Surrogate-model predictions

Crystal; Functional; Remark; Work of separation (WoS) [J/m²]
MnTe(10-10) on an Ag₂ZnSiS₄(010) substrate; surrogate r2SCAN+rVV10; -; 0.5
Mo₂B(101) on a Ni₃N(10-11) substrate; surrogate r2SCAN+rVV10; -; 5.6
Ru₂Si(100) on a MgIn₂S₄(100) substrate; surrogate r2SCAN+rVV10; this method failed a lab check: work of separation; 2.2
Zn(0001) on a TbHg(100) substrate; surrogate r2SCAN+rVV10; -; 2.1
RbI(110) on a Sb₂Te₃(0001) substrate; surrogate r2SCAN+rVV10; -; 0.2
YGe₃(010) on an YB₆(110) substrate; surrogate r2SCAN+rVV10; -; 2.9
Bi₂GeTe₄(0001) on a ZnTe(111)B substrate; surrogate r2SCAN+rVV10; -; 0.3
In(110) on a TiW(100) [bcc (100)] substrate; surrogate r2SCAN+rVV10; -; 3
PdTe(10-10) on a PbZrO₃(100) substrate; surrogate r2SCAN+rVV10; this method failed a lab check: work of separation; 0.4
CoSn₂(100) on a Cu₂GeTe₃(101) substrate; surrogate r2SCAN+rVV10; -; 0.9
FeRh(110) on a TbMg(110) substrate; surrogate r2SCAN+rVV10; -; 2.9
Cmcm LaRh(010) on R-3m KNdS2(10-14); surrogate r2SCAN+rVV10; this method failed a lab check: work of separation; 0.8